Estimated by a model fitted to DFT

[ML-r2SCAN+rVV10] I4/mmm NbPd3(112) on P-3m1 SnS2(0001) (remark: this method failed a lab check: work of separation): work of separation = 1.78 J/m²